Rough figures, taken from calculations and perturbed at random

## CuAu-I ordered InGaAs2 (P-4m2), Si on In's site next to a vacancy of As, an ordered alloy
approximate HSE results
remark: the host may rearrange around Si_In–v_As(0)
binding energy (positive if they attract) (between neutral defects): -0.58 eV

## zinc-blende GaAs, As-on-Ga antisite defect paired with O incorporated on the As sublattice
approximate HSE results
transition level above valence band (+1/-1): 1.88 eV

## diamond cubic Si, P on a lattice site paired with P on a lattice site
approximate HSE results
binding energy (positive if they attract) (P_Si(+1) + P_Si(+1) → P_Si–P_Si(+2)): -1.01 eV

## ZrHfO4 (Pc), Sr incorporated on the Hf sublattice paired with an O vacancy defect, an ordered alloy
approximate HSE results
transition level above valence band (-1/-2): 4.19 eV

## HfO2 (Pca21), O vacancy
approximate HSE results
transition level above valence band (+2/+1): 4.05 eV

## alpha-Al2O3 (R-3c), Cl incorporated on the O sublattice paired with interstitial O
approximate HSE results
remark: the host may rearrange around Cl_O(-1)
binding energy (positive if they attract) (Fermi level at the conduction band's bottom): 0.9 eV

## 4H-SiC, P incorporated on the Si sublattice paired with vanadium incorporated on the Si sublattice
approximate HSE results
binding energy (positive if they attract) (P_Si(+1) + vanadium_Si(-1) → P_Si–vanadium_Si(0)): 0.81 eV

## low quartz (SiO2), Zr incorporated on the Si sublattice paired with Li in an interstitial position
approximate HSE results
remark: the host may rearrange around Zr_Si–Li_i(-1)
transition level above valence band (0/-1): 6.24 eV

## ZnGaInO4 (P2/m), Al incorporated on the Ga sublattice paired with a Ga vacancy defect, an ordered alloy
approximate HSE results
remark: the host may rearrange around Al_Ga–v_Ga(0); Al_Ga–v_Ga can rearrange into a lower defect; the host may rearrange around v_Ga(0); v_Ga can rearrange into a lower defect
binding energy (positive if they attract) (between neutral defects): -0.59 eV

## diamond (C), S on a lattice site paired with a C vacancy
approximate HSE results
binding energy (positive if they attract) (S_C(0) + v_C(-1) → S_C–v_C(-1)): 8.95 eV

## wurtzite GaN (P63mc), Li on Ga's site next to interstitial F
approximate HSE results
remark: Li_Ga–F_i can rearrange into a lower defect; F_i can rearrange into a lower defect
binding energy (positive if they attract) (Li_Ga(-1) + F_i(0) → Li_Ga–F_i(-1)): 2.49 eV

## zinc-blende GaP, Ga vacancy defect paired with a P vacancy defect
approximate HSE results
remark: v_Ga can rearrange into a lower defect; v_P can rearrange into a lower defect
binding energy (positive if they attract) (v_Ga(0) + v_P(+2) → v_Ga–v_P(+2)): 2.15 eV